Calculated results with some random noise added

Zinc diffusing interstitially in AlN (+2 charge state) was studied in approximate r2SCAN meta-GGA, where its migration barrier in the (0 0 1) plane equals 0.8 eV.
Within approximate HSE06 hybrid DFT, the Ga(Zr)-Nb(Zr) associate in baddeleyite (O2Zr) is found to have a transition level ε(0/−) measured from the VBM of 3.75 eV.
F(O) in bixbyite O3Y2 was studied in approximate HSE06 hybrid DFT, where its transition level ε(+/−) measured from the VBM equals 5.14 eV.
N migration by the interstitial mechanism in LiTaO3 (R3c) (rhombohedral, charge +3) was studied in approximate HSE06 hybrid DFT, where its migration barrier in the (0 0 1) plane equals 0.83 eV.
Ruthenium diffusing interstitially in garnet Al5O12Y3 (+1 charge state, unpaired electrons: 1) was studied in approximate HSE06 hybrid DFT, where its migration barrier Em in the [1 1 1] direction equals 0.64 eV.
Within approximate HSE06 hybrid DFT, S on Si's site next to Sn on Si's site in diamond cubic Si (Fd-3m) is found to have a binding energy of the complex (> 0 is attractive) for S(Si)^•• + Sn(Si)^× → (S(Si)–Sn(Si))^•• of 0.43 eV.
Within approximate HSE06 hybrid DFT, the F(O)-V(O) associate in hexagonal La2O3 (remark: a level of F_O(0) may be missing) is found to have a binding energy of the complex (> 0 is attractive) for neutral pair from neutral constituents of 0.29 eV.
Within approximate HSE06 hybrid DFT, Si on Hf's site next to interstitial Li in monoclinic HfO2 (P21/c) is found to have a binding energy of the complex (> 0 is attractive) for Si(Hf)^× + Li(i)^• → (Si(Hf)–Li(i))^• of 1.06 eV.
The Sn(Ga)-V(In) associate in GaInO4Zn (P2/m, No. 10) (chemically ordered alloy) was studied in approximate HSE06 hybrid DFT (remark: Sn_Ga–v_In(-2) can rearrange into a lower defect; Sn_Ga–v_In can rearrange into a lower defect), where its binding energy of the complex (> 0 is attractive) for Sn(Ga)^• + V(In)′′′ → (Sn(Ga)–V(In))′′ equals 1.56 eV.
Within approximate HSE06 hybrid DFT, the Y(Al)-V(Al) associate in alpha-Al2O3 (R-3c, No. 167) (remark: Y_Al–v_Al can rearrange into a lower defect; v_Al can rearrange into a lower defect) is found to have a binding energy of the complex (> 0 is attractive) for Y(Al)^× + V(Al)′ → (Y(Al)–V(Al))′ of 0.87 eV.
Pd migration by the interstitial mechanism in C (Fd-3m) (diamond-cubic, charge 0) was studied in approximate r2SCAN meta-GGA, where its 3D migration energy barrier Em equals 3.8 eV.
Within approximate HSE06 hybrid DFT, the Al(Zr)-Ga(Hf) associate in ordered Hf0.5Zr0.5O2 (Pc, No. 7) (chemically ordered alloy) (remark: the host may rearrange around Al_Zr–Ga_Hf(0)) is found to have a binding energy of the complex (> 0 is attractive) for Al(Zr)^× + Ga(Hf)^× → (Al(Zr)–Ga(Hf))^× of 0.48 eV.
Within approximate HSE06 hybrid DFT, the bismuth–vacancy pair moving on the silicon sublattice in 4H-CSi (-2 charge state, unpaired electrons: 1) is found to have a migration barrier in the (0 0 1) plane of 3.64 eV.
Within approximate HSE06 hybrid DFT, Na on Zn's site next to a vacancy of S in zinc-blende ZnS (F-43m) is found to have a binding energy of the complex (> 0 is attractive) for Na(Zn)′ + V(S)^× → (Na(Zn)–V(S))′ of 0.98 eV.
Within approximate HSE06 hybrid DFT, the C(Si)-N(O) associate in alpha-quartz O2Si (remark: C_Si–N_O(+2) has rearranged away from the named sites; the host may rearrange around C_Si–N_O(+1)) is found to have a transition level ε(2+/+) measured from the VBM of 0.69 eV.
Within approximate r2SCAN meta-GGA, Ga migration by the interstitial mechanism in TiO2 (P42/mnm) (rutile, charge +3) is found to have a migration barrier Em in the [0 0 1] direction of 0.24 eV.
Within approximate r2SCAN meta-GGA, indium diffusing interstitially in rhombohedral FOY (+1 charge state) is found to have a migration barrier in the (0 0 1) plane of 1.39 eV.
Within approximate r2SCAN meta-GGA, silver diffusing interstitially in OZn (+1 charge state) is found to have a migration barrier in the (0 0 1) plane of 0.06 eV.
Within approximate r2SCAN meta-GGA, palladium diffusing interstitially in β-Ga2O3 (neutral) is found to have a migration barrier Em in the [0 1 0] direction of 0.23 eV.
Mg on Al's site next to Si on Al's site in rhombohedral LaAlO3 (R-3c) was studied in approximate HSE06 hybrid DFT, where its binding energy of the complex (> 0 is attractive) for Mg(Al)^• + Si(Al)^• → (Mg(Al)–Si(Al))^•• equals 0.17 eV.
Within approximate HSE06 hybrid DFT, the C(As)-Si(Ga) associate in CuAu-type In0.5Ga0.5As (chemically ordered alloy) (remark: C_As–Si_Ga(0) can rearrange into a lower defect) is found to have a binding energy of the complex (> 0 is attractive) for C(As)′ + Si(Ga)^• → (C(As)–Si(Ga))^× of 0.48 eV.
Within approximate HSE06 hybrid DFT, the Na(Cd)-V(Cd) associate in CdTe is found to have a binding energy of the complex (> 0 is attractive) for Na(Cd)′ + V(Cd)^× → (Na(Cd)–V(Cd))′ of 0.45 eV.
The P(Si)-V(Ge) associate in zinc-blende Si0.5Ge0.5 (chemically ordered alloy) was studied in approximate HSE06 hybrid DFT (remark: P_Si–v_Ge(+1) can rearrange into a lower defect; P_Si–v_Ge(0) can rearrange into a lower defect; at or just beyond a band edge in HSE06), where its transition level ε(+/0) measured from the VBM equals 0.13 eV.
The F(O)-K(Sn) associate in romarchite (OSn) was studied in approximate HSE06 hybrid DFT, where its binding energy of the complex (> 0 is attractive) for EF = Ev + Eg/2 equals 0.19 eV.
V(Zn) in TeZn was studied in approximate HSE06 hybrid DFT, where its transition level ε(0/−) measured from the VBM equals 0.24 eV.
Within approximate HSE06 hybrid DFT, Ti on In's site next to interstitial O in bixbyite In2O3 (Ia-3) is found to have a binding energy of the complex (> 0 is attractive) for n-type limit, EF = Ec of 0.87 eV.
Within approximate HSE06 hybrid DFT, the Al(Si)-Al(Si) associate in sinoite (N2OSi2) is found to have a transition level ε(−/2−) measured from the VBM of 1.86 eV.
The magnesium–vacancy pair moving on the nickel sublattice in orthorhombic NiSi was studied in approximate r2SCAN meta-GGA (remark: 2 of the search's elastic bands or relaxations gave no result, which could hide a lower path), where its migration barrier Em in the [0 1 0] direction equals 2.82 eV.
The Cd(Ga)-Mg(Ga) associate in GaN was studied in approximate HSE06 hybrid DFT, where its transition level ε(0/−) measured from the VBM equals 0.24 eV.
N on O's site next to Y on Ge's site in α-quartz GeO2 (P3121) was studied in approximate HSE06 hybrid DFT (remark: N_O–Y_Ge can rearrange into a lower defect; Y_Ge can rearrange into a lower defect), where its binding energy of the complex (> 0 is attractive) for N(O)′ + Y(Ge)′ → (N(O)–Y(Ge))′′ equals -0.91 eV.
Within approximate r2SCAN meta-GGA, Ru migration by the interstitial mechanism in GaP (F-43m) (zinc-blende, charge 0, unpaired electrons: 2) is found to have a 3D migration energy barrier Em of 0.91 eV.
Within approximate HSE06 hybrid DFT, the As(Ge)-C(Ge) associate in Ge is found to have a binding energy of the complex (> 0 is attractive) for As(Ge)^• + C(Ge)^× → (As(Ge)–C(Ge))^• of -1.04 eV.